Estimated by a model fitted to DFT

crystal & symmetry & case & method & result \\
\hline
hexagonal boron nitride & - & $\mathrm{Li_{B}}$–$\mathrm{Sn_{B}}$ complex & ML-HSE06 & binding energy (positive if they attract) (Li_B(-2) + Sn_B(+1) → Li_B–Sn_B(-1)) 2.49 eV \\
wurtzite gallium mononitride & P6$_3$mc & migration of the $\mathrm{Mo_{Ga}}$–$\mathrm{V_{Ga}}$ pair, neutral & ML-predicted HSE06 & migration barrier 2.86 eV \\